In place of calculations or measurements, all entries below give a machine-learned model's estimate of what the named method would yield. Some random noise has been added.

As for Cu(111) deposited over 0.60 ML of Cl on monoclinic tungsten trioxide-type WO3(010) (remark: this method failed a lab check: a work of adhesion's change between two substrates), the work of separation after relaxation with ML-predicted r2SCAN+rVV10 comes out at 0.4 J/m².
Based on ML-predicted r2SCAN, the interfacial work of separation for NiAl(110) bonded to ε-TaN-type TaN(11-20) with 4.8 atoms/nm² of H in between (remark: not checked against measurements) is estimated at 0.79 J/m².
For Sn(100) on MoSi-ended A15-type Mo3Si(001) with 0.20 ML of Mg trapped beneath the film (remark: this method has passed no lab check, and failed one on pairs that react), ML-predicted r2SCAN+rVV10 gives the interfacial work of separation as 1.76 J/m².
Question: For the Sc(0001)/TaN-ended ε-TaN-type TaN(0001) interface with 8.6 atoms/nm² of C (remark: not checked against measurements), what is the relaxed separation work in ML-predicted r2SCAN? Answer: 1.14 J/m².
The ML-predicted r2SCAN+rVV10 value of the relaxed work of adhesion for the Ga(010)/Al2O3(01-12) (corundum structure) junction incorporating B impurities at 8.2e14 cm⁻² (remark: this method failed a lab check: a work of adhesion's change between two substrates) is 0.7 J/m².
For reference, the ML-predicted r2SCAN relaxed work of separation (impurity left on the energetically preferred surface) for WC-ended W2C(110) (ζ-Fe2N structure) covered first with 5.0 atoms of P per square nanometre and then with TiN(001) (remark: not checked against measurements) is about 0.8 J/m².
For the Pb(001)/lithium niobate-type LiNbO3(11-20) interface with O at 6.1 atoms per nm² (remark: this method failed a lab check: a work of adhesion's change between two substrates), the ML-predicted r2SCAN+rVV10 relaxed work of separation is 1.1 J/m².
Evaluating the work of separation (relaxed separated slabs minus the joined interface, per unit area, with the impurity on its preferred side) for Pt(111) bonded to B-ended ReB2(0001) (rhenium diboride structure) with Cl at 11.8 atoms per nm² in between (remark: not checked against measurements) with ML-predicted r2SCAN gives 1.1 J/m².
Estimated work of separation for a layer of Al(111) on a substrate of tetragonal zirconia-type HfO2(101) with a sheet density of 6.7e14 O atoms per cm² sandwiched between them (remark: this method failed a lab check: a work of adhesion's change between two substrates) (ML-predicted r2SCAN+rVV10): about 1.8 J/m².
ML-predicted r2SCAN predicts the relaxed work of separation for B-ended ScB2(11-21) (aluminium diboride structure) coated with Ru(0001), with 3.2e14 C atoms per square centimetre at the boundary (remark: not checked against measurements) to be about 3.9 J/m2.
Next is W(110) on Co-ended CoSi(111) (FeSi structure) with 7.0 C atoms per square nanometre trapped beneath the film (remark: not checked against measurements), where ML-predicted r2SCAN puts the relaxed film-substrate work of separation at 2.8 J/m².
In the case of the Cu(111)/B-ended aluminium diboride-type HfB2(0001) interface after the addition of H at 1/2 monolayer coverage (remark: not checked against measurements), the relaxed separation work (lower of the values for leaving the impurity on the film or on the substrate) from ML-predicted r2SCAN is about 1.77 J/m².
